Estimated by a model fitted to DFT

- Im-3m Na(111) on Pm-3m AuZn(111): ML-r²SCAN+rVV10 work of interfacial separation 1.58 J m-2
- I-42d MgGeAs<sub>2</sub> (100)/P4/nmm AgLaOS (001): ML-r²SCAN+rVV10 work of interfacial separation 1.52 J m-2
- Cmcm Zr3AlN(010) on Pm-3n Mo3Ge(100): ML-r²SCAN+rVV10 work of interfacial separation 3.95 J m-2
- R-3m HgIn (11-20)/Fm-3m CsF (100): ML-r²SCAN+rVV10 (remark: this method failed a lab check: work of separation) work of interfacial separation 0.36 J m-2
- P4/mmm CoPt(101) on P6/mmm ZrB2(0001): ML-r²SCAN+rVV10 work of interfacial separation 4.94 J m-2
- Pmmn TaNi<sub>3</sub> (001)/P3<sub>2</sub>21 CaIr<sub>2</sub>P<sub>2</sub> (0001): ML-r²SCAN+rVV10 (remark: this method failed a lab check: work of separation) work of interfacial separation 3.24 J m-2
- I-42d ZnSnP<sub>2</sub> (110)/Pm-3m BaSnO<sub>3</sub> (110): ML-r²SCAN+rVV10 work of interfacial separation 1.48 J m-2
- P6/mmm ZrB2(10-11) on P21/m Ir4Si5(001): ML-r²SCAN+rVV10 work of interfacial separation 3.43 J m-2
- P63/mmc Cd(0001) on Pm-3m YPt3(100): ML-r²SCAN+rVV10 work of interfacial separation 2.9 J m-2
- Ni(111) on GaN(11−20) (wurtzite structure): ML-r²SCAN+rVV10 (remark: this method failed its lab check) work of separation (WoS) 2.43 J m-2
- Fm-3m CoSi2(111) on Pm-3m ScAl3(111): ML-r²SCAN+rVV10 work of interfacial separation 2.64 J m-2
- P6/mmm YSi<sub>2</sub> (10-10)/I4/mcm Hf<sub>2</sub>Si (001): ML-r²SCAN+rVV10 work of interfacial separation 3.82 J m-2
- Fm-3m Xe (111)/R-3m Ba<sub>3</sub>V<sub>2</sub>O<sub>8</sub> (0001): ML-r²SCAN+rVV10 work of interfacial separation 0.17 J m-2
- I4/m Nb<sub>21</sub>S<sub>8</sub> (100)/Im-3m Ta (100): ML-r²SCAN+rVV10 work of interfacial separation 4.39 J m-2
- Pm-3m HoTl (100)/Cmcm NbB (111): ML-r²SCAN+rVV10 work of interfacial separation 3.46 J m-2
- Fm-3m Ag (110)/Pm-3m PdCu<sub>3</sub> (110): ML-r²SCAN+rVV10 work of interfacial separation 2.47 J m-2
- Im-3m Nb (110)/I-42d CuInS<sub>2</sub> (101): ML-r²SCAN+rVV10 (remark: this method failed a lab check: work of separation) work of interfacial separation 2.86 J m-2
- Cmce Ga(100) on Fm-3m TaC(100): ML-r²SCAN+rVV10 work of interfacial separation 1.32 J m-2
- I4/mmm Sr<sub>3</sub>Ti<sub>2</sub>O<sub>7</sub> (001)/Ibam Na<sub>3</sub>AgO<sub>2</sub> (001): ML-r²SCAN+rVV10 work of interfacial separation 0.98 J m-2
- P4/mbm Mo3B2(110) on Fm-3m PbSe(110): ML-r²SCAN+rVV10 (remark: this method failed a lab check: work of separation) work of interfacial separation 2.24 J m-2
- I-42d CuBS<sub>2</sub> (101)/Pm-3m K<sub>3</sub>AuO (110): ML-r²SCAN+rVV10 work of interfacial separation 0.56 J m-2
- Pm-3m PrMg (100)/R-3m SmSI (0001): ML-r²SCAN+rVV10 (remark: this method failed a lab check: work of separation) work of interfacial separation 0.78 J m-2
- Pm-3m Sr<sub>3</sub>SnO (110)/P4<sub>2</sub>/mmc PtS (101): ML-r²SCAN+rVV10 (remark: this method failed a lab check: work of separation) work of interfacial separation 1.71 J m-2
- P6<sub>3</sub>/mmc Al<sub>5</sub>C<sub>3</sub>N (0001)/P2/c ZnWO<sub>4</sub> (110): ML-r²SCAN+rVV10 work of interfacial separation 1.46 J m-2
- Fm-3m Ag (100)/Pm-3m NbIr<sub>3</sub> (110): ML-r²SCAN+rVV10 work of interfacial separation 3.41 J m-2
- Pm-3m Sr<sub>3</sub>SnO (110)/F-43m SiC (110): ML-r²SCAN+rVV10 (remark: this method failed a lab check: work of separation) work of interfacial separation 1.52 J m-2
- P6<sub>3</sub>22 Ni<sub>3</sub>N (11-21)/P6/mmm NbAu<sub>2</sub> (11-20): ML-r²SCAN+rVV10 work of interfacial separation 3.87 J m-2
- Fd-3m HfMo<sub>2</sub> (100)/Pnma Ca<sub>2</sub>Si (001): ML-r²SCAN+rVV10 (remark: this method failed a lab check: work of separation) work of interfacial separation 2.21 J m-2
- Fm-3m Pd (110)/Imm2 Cu<sub>2</sub>SnTe<sub>3</sub> (101): ML-r²SCAN+rVV10 work of interfacial separation 2.61 J m-2
- F-43m AgI(100) on Pnnm RuSb2(110): ML-r²SCAN+rVV10 work of interfacial separation 0.56 J m-2
- Fm-3m ThGe (100)/Pm-3m ZrRh<sub>3</sub> (100): ML-r²SCAN+rVV10 work of interfacial separation 3.93 J m-2
- Fm-3m Al (111)/Pm-3m NbIr<sub>3</sub> (110): ML-r²SCAN+rVV10 work of interfacial separation 5.22 J m-2